These calculated values have been blurred a little, so none is exact.

In approximate r2SCAN, the segregation energy per defect associated with the O-substituted (101̄2) grain boundary of Ru (large-volume site) is about -0.29 eV.
Approximate r²SCAN+rVV10 with HSE06 band edges | a vertical gallium selenide/Mo₀.₂₅W₀.₇₅Se₂ heterostructure of monolayers (remark: this method failed a lab check: barrier for holes) | VBO (Mo₀.₂₅W₀.₇₅Se₂ − GaSe) | 1.06 eV
Result for Fm-3m Cs2PtCl6(100) on Cmcm InPO4(011), approximate r²SCAN+rVV10 with HSE06 band edges level, VBO (Cs₂PtCl₆ − InPO₄): 1.47 eV.
Approximate HSE06 predicts the ΔE (substituting for Ga in bulk In₀.₂₅Ga₀.₇₅As, relative to the main interface site) for Sn substituting for Ga or In at the In₀.₂₅Ga₀.₇₅As/GaAs(001) interface (1.56×10¹⁴ atoms/cm²) to be -0.10 eV.
Note that the approximate HSE06 (Ansatz, unrelaxed) ΔΦBn for the arsenic impurity occupying germanium site 3 in plane 5, surrounded by 3 Ge and 1 Si, at an amorphous Ti₀.₅₀(Si,Ge)0.50 contact on Si₀.₅Ge₀.₅ (sample 9) is -0.97 eV.
With the approximate HSE06 functional, the ΔEm for 3D migration for interstitial Zn (Znᵢ) diffusion in titanium dioxide (I4₁/amd, anatase, q = +2) works out to about 1.05 eV.
For crystalline W3TaN4 on amorphous HfO2 with 2 O/nm² between them (remark: a learned potential made the glass), approximate r2SCAN gives the unrelaxed W_sep as about 2.00 J/m².
The approximate PBE0 prediction for the ε(-4/-3) − Ev of interstitial O neighboring W at the Hf position in monoclinic hafnium oxide (remark: the host may rearrange around W_Hf–O_i(-3); the host may rearrange around W_Hf–O_i(-4)) is about 5.89 eV.
Applied to migration of the P_N–V_N pair in boron nitride (P6₃/mmc, hexagonal, q = +1), approximate HSE06 gives the highest transition-state energy among solute hops as about 4.7 eV.
The value we adopt for the approximate r²SCAN+rVV10 with HSE06 band edges CBO (Mo₀.₂₅W₀.₇₅S₂ − MoSeS) of Mo0.25W0.75S2 on MoSeS is about 0.74 eV.
Within approximate HSE06, the pairing energy (isolated defects minus complex) for Ba_Hf⁻² + Ti_Hf⁰ ⇌ (Ba_Hf-Ti_Hf)⁻² for Ti at the Hf position neighboring Ba at the Hf position in baddeleyite-type hafnium oxide comes to 0.61 eV.
The value we adopt for the approximate r²SCAN+rVV10 with HSE06 band edges p-type Schottky barrier of palladium diselenide (001) covered by LiZn(100) (remark: this method failed a lab check: a barrier's change between two metals on one substrate) is -0.07 eV.
If approximate HSE06 + spin-orbit coupling is used for CdS0.125Te0.875/CdTe on CdTe(001), the resulting CBO (CdTe − CdS₀.₁₂₅Te₀.₈₇₅) is about 0.31 eV.
The approximate r²SCAN+rVV10 with HSE06 band edges data give the VBO (BN − CsICl₂) for the cubic boron nitride (110)/cesium dichloroiodide (112̄0) heterojunction as about -1.96 eV.
For P-3m1 CaMg2As2(0001) on P-3m1 La2O3(0001), approximate r²SCAN+rVV10 with HSE06 band edges gives the VBO (CaMg₂As₂ − La₂O₃) as about 2.6 eV.
We consider the GaP/Si(001) interface, for which the approximate r2SCAN CBO (GaP − Si) is 0.34 eV.
For Ca on Al's site next to a vacancy of Al in wurtzite AlN (P63mc) (remark: the host may rearrange around Ca_Al–v_Al(0); Ca_Al–v_Al can rearrange into a lower defect; v_Al can rearrange into a lower defect), approximate HSE06 gives the pairing energy (isolated defects minus complex) for neutral pair from neutral constituents as 1.45 eV.
As for Al for Si in the film (site 5, with 6 Ti and 2 Si as neighbours) at a contact of amorphous Ti0.50Si0.50 on Si, sample 6, the dopant segregation energy referenced to the bulk with approximate r²SCAN (VASP, relaxed) comes out at about -0.49 eV.
